| Formula | Symmetry | Theory | Energy of formation [eV/atom] |
|---|---|---|---|
| FeIr4Al3 | P4/mmm, No. 123 | ML-r2SCAN meta-GGA | -0.82 |